These calculated values have been blurred a little, so none is exact

We ran approximate HSE06 on the Mg-Mg pair (MgB–MgB) in h-boron nitride in P6₃/mmc, No. 194 (remark: Mg_B–Mg_B can rearrange into a lower defect) and found that its E_b (E_F at the CBM, positive if bound) is 0.67 eV.